ML-r2SCAN shifted to the HSE06 gap predicts that NaAcUO5 (#15) has a Abbe number of 30.1.